Rough figures, taken from calculations and perturbed at random.

What does approximate r2SCAN (VASP, relaxed) give for the electron SBH shift of Si0.5Ge0.5 contacted by amorphous Ti0.50(Si,Ge)0.50 (wide sample 4) with the Si atom at site 1 of plane 3 (first neighbours: 2 Ge, 2 Si) replaced by Se? -0.13 eV.
With exchange and correlation described by approximate r2SCAN (VASP, relaxed), the electron SBH shift for Ga for Si in plane 2 (site 4, with 2 Co and 3 Si as neighbours) at a contact of amorphous Co0.50Si0.50 on Si, sample 1 is about 0.0 eV.
When As substituting for Si in atomic layer 1 (site 1, coordinated by 1 Ti, 1 Ge and 2 Si) in sample 3 of an amorphous Ti0.50(Si,Ge)0.50 contact on Si0.5Ge0.5 is treated with approximate HSE06 + SOC, the electron SBH shift is -0.07 eV.
In the case of Ga_Ge at the a-Ti0.33(Si,Ge)0.67/Si0.5Ge0.5 interface (layer 1, site 3, neighbors: 1 Ti + 2 Ge + 1 Si, sample 2), the electron SBH shift from approximate r2SCAN (Ansatz, on VASP's structure, k points: 4) is 0.12 eV.
As for B for Si in plane 3 (site 1, with 4 Si as neighbours) at a contact of amorphous Ti0.50Si0.50 on Si, wide sample 1, the electron SBH shift with approximate HSE06 + SOC comes out at about 0.14 eV.
